# Values estimated by a neural network for materials that may not exist (not first-principles results)

ML-r²SCAN+rVV10 gives CaI2O4 (2L) (remark: this method failed a lab check) a work of adhesion of 0.448 J/m2.